Approximate values: calculated results with some random noise added.

For the iron-nitrogen pair (FeGa–NO) in beta-Ga2O3, the binding energy (positive if they attract) (Fe_Ga(0) + N_O(-1) → Fe_Ga–N_O(-1)) expected from approximate r²SCAN is 0.08 eV.
Next is the beryllium-vacancy pair (BeB–VN) in h-BN, where approximate PBE0 puts the binding energy (positive if they attract) (Be_B(-1) + v_N(0) → Be_B–v_N(-1)) at 1.8 eV.
Checked the approximate HSE binding energy (positive if they attract) (Fermi level at the conduction band's bottom) for the arsenic-sulfur pair (AsGa–SAs) in GaAs and got 0.95 eV.
Applied to the magnesium-vacancy pair (MgC–VC) in diamond (C) (remark: Mg_C–v_C(-4) may not be converged), approximate r²SCAN gives the binding energy (positive if they attract) (Mg_C(-2) + v_C(-2) → Mg_C–v_C(-4)) as 6.5 eV.
Method: approximate PBE0; property: binding energy (positive if they attract) (La_Zr(-1) + La_Zr(-1) → La_Zr–La_Zr(-2)); structure: the lanthanum-lanthanum pair (LaZr–LaZr) in monoclinic HfZrO4 (Pc, monoclinic, ordered alloy); value: -0.3 eV.
Our approximate PBE0 estimate of the binding energy (positive if they attract) (N_O(+1) + Cu_i(+2) → N_O–Cu_i(+3)) for the nitrogen-copper pair (N_O–Cu_i) in alpha-Al2O3 (R-3c, rhombohedral) is 0.07 eV.
Our approximate HSE estimate of the binding energy (positive if they attract) (Si_As(-1) + Si_Ga(+1) → Si_As–Si_Ga(0)) for the silicon-silicon pair (SiAs–SiGa) in GaAs is 0.3 eV.
Going by approximate HSE, the binding energy (positive if they attract) (Sr_Zr(0) + H_i(+1) + h⁺ → Sr_Zr–H_i(+2)) for Sr on Zr's site next to interstitial H in monoclinic ZrO2 (P21/c) (remark: the host may rearrange around Sr_Zr–H_i(+2); a lower state of Sr_Zr–H_i(+2) may be missing; the host may rearrange around Sr_Zr(0)) should be 0.65 eV.
The approximate PBE0 functional places the binding energy (positive if they attract) (Zr_Ga(+1) + v_Ga(-3) → Zr_Ga–v_Ga(-2)) for the zirconium-vacancy pair (ZrGa–VGa) in beta-Ga2O3 (C2/m, monoclinic) (remark: Zr_Ga–v_Ga can rearrange into a lower defect; v_Ga can rearrange into a lower defect) at 1.2 eV.
We report the approximate PBE0 binding energy (positive if they attract) (Sc_Hf(-1) + Si_Hf(-1) → Sc_Hf–Si_Hf(-2)) for the scandium-silicon pair (ScHf–SiHf) in monoclinic HfO2 (P21/c, monoclinic) as about 0.14 eV.
Going by approximate r²SCAN, the binding energy (positive if they attract) (B_Ge(-1) + S_Ge(+2) → B_Ge–S_Ge(+1)) for the boron-sulfur pair (BGe–SGe) in Ge should be -0.3 eV.
Here the binding energy (positive if they attract) (C_O(+1) + Mg_Ga(-1) → C_O–Mg_Ga(0)) for C on O's site next to Mg on Ga's site in β-Ga2O3 (C2/m) is given by approximate r²SCAN as about 0.4 eV.
The approximate PBE0 prediction for the binding energy (positive if they attract) (v_O(-1) + H_i(-1) → v_O–H_i(-2)) of a vacancy of O next to interstitial H in ZrSiO4 (I41/amd) is about 0.74 eV.
Applied to the carbon-calcium pair (CO–CaHf) in monoclinic HfO2 (remark: the host may rearrange around C_O–Ca_Hf(+4); the host may rearrange around C_O(+6); C_O(+6) may not be converged; the host may rearrange around Ca_Hf(0)), approximate HSE gives the binding energy (positive if they attract) (Fermi level at the host's own trapped hole's level) as about 0.7 eV.
